Values estimated by a neural network (not first-principles results)

## C$_{10}$H$_6$BrP$_3$S [P-1, No. 2]
ML-r2SCAN+rVV10 results
predicted dE_g^dir/d ln V: 0.95 eV